# Neural-network predictions for materials that may not exist

At the ML-DFT (r2SCAN) level, Ir2VScSb2 [I-42d, tetragonal] (T/K = 300) shows a heat-capacity-weighted anharmonic phonon linewidth as a percentage of frequency of 0.55.
According to ML-r²SCAN+rVV10 shifted to the HSE06 gap, In2TmLi10NaTe8 [P1, triclinic] has a long-wavelength refractive-index anisotropy of 0.065.
At the ML-DFT (r2SCAN) level, Ru2Sn3Cu11Ga3Mn3 [R3m, rhombohedral] shows a Js of 0.027 T.
According to ML-DFT (r2SCAN), Ti4PtC2 [Cmcm] has a N(EF) of 0.447 per eV per atom.
At the ML-DFT (r2SCAN) level, IrY6O12 [R-3, rhombohedral] shows an estimated direct band gap of 1.04 eV.
According to ML-r²SCAN+U, Mg2NiAs2O8 [P-1, triclinic] has a pressure coefficient of the band gap dE_g/dP of 19 meV/GPa.
At the ML-DFT (r2SCAN) level, Al2Mn4Hf3 [C2/m, monoclinic] shows a cell volume per atom of 16.7 A^3/atom.
At the ML-DFT (r2SCAN) level, CaRuBN [P4/nmm] shows a cell volume per atom of 12.7 A^3/atom.
According to ML-DFT (r2SCAN), Cr2ZnBaO8 [R-3, rhombohedral] has a zero-point vibrational energy (ZPVE) of 72.0 meV atom⁻¹.
According to ML-r²SCAN shifted to the HSE06 gap, MnMg2YH8 [P-3m1, trigonal] has a refractive index for 589 nm light polarised parallel to the c-axis of 2.53.
According to ML-DFT (r2SCAN), Ti4GeSi3 [P21/m] has a single-crystal elastic constant C11 of 284 GPa.
At the ML-r²SCAN with HSE06 band edges level, O vacancy in Sm3SbO3 [Pc] (in the growth that favours it most) (remark: further charges may be stable) shows a formation energy in the -1 charge state with the Fermi level at the valence band maximum of 1.66 eV.
At the ML-DFT (r2SCAN) level, AlCa2SiP [P21/m, monoclinic] shows a F_vib including zero-point energy at 50 K of 39.5 meV atom⁻¹.
At the ML-DFT (r2SCAN) level, MnCa2N3 [P-1, triclinic] (T/K = 300) shows a median free path of the heat carriers of 18.7 nm.
According to ML-DFT (r2SCAN), Ga2Ba3Ge4 [Cm, monoclinic] has a minimum Drude plasma frequency over polarization directions of 1.87 eV.
According to ML-r²SCAN shifted to the HSE06 gap, ZnSrP3O2N5 [P21/c, monoclinic] has a long-wavelength refractive-index anisotropy of 0.035.
According to ML-r²SCAN+SOC, NiBa2TeO6 [R-3m, rhombohedral] has a coefficient α of the linear-in-k spin splitting in the conduction band of 0.0000 eV Å.
At the ML-DFT (r2SCAN) level, MnNi4Pr3 [I4/mmm] shows a plasmonic FOM (−Re ε/Im ε) at 633 nm of 0.11.
According to ML-r²SCAN with HSE06 band edges, LaH2 on H-terminated diamond(110) (remark: this method failed a lab check) has a φBp of 1.24 eV.
At the ML-DFT (r2SCAN) level, BaC2O2N2 [R-3c] shows an estimated bandgap volume deformation potential αV of 0.24 eV.
According to ML-DFT (r2SCAN), LuHo2CaO [P4/mmm] has a K/G of 1.52.
According to ML-r²SCAN shifted to the HSE06 gap, La3TaO9C [P63, hexagonal] has a refractive index perpendicular to the c axis at 589 nm of 1.98.
According to ML-r²SCAN+rVV10, CuYS2 [R-3m, rhombohedral] (T/K = 300) has a phononic part of the thermal conductivity of 7.6 W/mK.
According to ML-r²SCAN+U shifted to the HSE06 gap, VLiRbCl6 [P312, trigonal] has a refractive index perpendicular to the c axis at 589 nm of 1.91.
At the ML-r²SCAN+rVV10 shifted to the HSE06 gap level, Pb3Se2S [Immm] shows a n(589 nm) of 5.20.
According to ML-DFT (r2SCAN), CuMgCa [P-62m, hexagonal] has a R(450 nm) of 65.2 %.
At the ML-r²SCAN and HSE06 level, Cu2Ca3MgO6 [Cm, monoclinic] shows an ionic dielectric constant of 9.7.
According to ML-DFT (r2SCAN), BaGd2F8 [P4/mmm] has an Eg (r2SCAN, no SOC) of 6.36 eV.
According to ML-r²SCAN+rVV10, K4CaU2Pb5S14 [P-1] has a ΔE(VB1–VB2) of 0.092 eV.
At the ML-DFT (r2SCAN) level, TiAl2O5 [Pnma, orthorhombic] shows a zero-point vibrational energy (ZPVE) of 85 meV atom⁻¹.
According to ML-DFT (r2SCAN), Cu16Be3Al2 [Fm-3m] has an average elastic wave velocity vm of 2.93 km/s.
At the ML-r²SCAN+rVV10 and r²SCAN level, La4N2S3 [C2/m, monoclinic] shows a hole polaron coupling constant (Froehlich alpha) of 2.32.